Surrogate-model predictions

compound; functional; remark; work of separation [J/m²]
potassium(110)/indium tantalate (−111) interface; ML-estimated r²SCAN+rVV10; this method failed a lab check: a work of adhesion's change between two substrates; 0.99
Pnma YFeO3(001) on Immm RbO(011); ML-estimated r²SCAN+rVV10; -; 0.48